Estimates, from a fitted model

Each compound, then its ML-estimated formation enthalpy [eV/atom]
Co₂ScGa = -0.47
ZrSc2 = -0.11
Pnma BiCoTe1.1872O1.7808 = -0.87
Tm₀.₆₂Dy₀.₃₈Al₂ = -0.53
ZnNiS₂ = -0.68
HfAl₂.₃Zn₀.₇ = -0.43
Yb₂Hf₂O₇ = -3.79
Ca₃RhF₉ = -3.48
Ag₂Ge = 0.06
Ni₃O₂ = -0.86
KMgBr₃ = -1.94
ScBi = -0.89
Fm-3m TiGePd₂ = -0.67
MgRu = -0.02
P4/nmm Co₃Sn₂ = -0.09
Si2Sn13O18 = -1.75